Surrogate-model predictions

formula & functional & remark & interfacial work of separation [J/m²] \\
\hline
Ta-ended Ta$_{2}$AlC(0001)–Cd(0001) interface & ML-r2SCAN+rVV10 & this method has passed no lab check, and failed one on pairs that react & 3.09 \\
Cmcm ZrGe2(010) on Pm-3n Nb3Te(111) & ML-r2SCAN+rVV10 & - & 3.67 \\